Machine-learning estimates, not calculations

Compound	Symmetry	System	Method	Remark	Result
h-BN	-	Mn_i–B_N pair	ML-HSE06	shallow levels aren't counted	transition level above valence band (+1/0) 3.09 eV
β-SiC	-	In_Si–B_Si pair	ML-estimated HSE06	shallow levels aren't counted	transition level above valence band (-1/-2) 1.16 eV
zinc-blende GaAs	F-43m	Cl on As's site next to La on Ga's site	ML-estimated HSE06	shallow levels aren't counted	transition level above valence band (+2/0) 0.9 eV
HfO2	Pca2_1	Ta_Hf–Ca_Hf pair	ML-HSE06	shallow levels aren't counted	transition level above valence band (+1/-1) 1.03 eV
diamond cubic Si	Fd-3m	Pd on Si's site next to S on Si's site	ML-estimated HSE06	shallow levels aren't counted	transition level above valence band (+1/0) 0.67 eV
cubic Y2O3	Ia-3	V_Y–Be_Y pair	ML-predicted HSE06	shallow levels aren't counted	transition level above valence band (0/-1) 1.68 eV
alpha-quartz SiO2	-	C_i–C_O pair	ML-predicted HSE06	shallow levels aren't counted	transition level above valence band (+1/0) 3.74 eV
β-Ga2O3	C2/m	Br on O's site next to Fe on Ga's site	estimated HSE06	shallow levels aren't counted	transition level above valence band (+1/0) 3.08 eV
hexagonal La2O3	P-3m1	F_i–Y_La pair	ML-predicted HSE06	shallow levels aren't counted	transition level above valence band (0/-1) 0.98 eV
cubic diamond (C)	-	Pd_C–Be_C pair	surrogate HSE06	shallow levels aren't counted	transition level above valence band (-1/-2) 4.74 eV
wurtzite GaN	-	Nb_Ga–As_N pair	ML-estimated HSE06	shallow levels aren't counted	transition level above valence band (+1/0) 2.59 eV
wurtzite AlN	-	Sr_Al–N_Al pair	ML-estimated HSE06	shallow levels aren't counted	transition level above valence band (-1/-2) 3.65 eV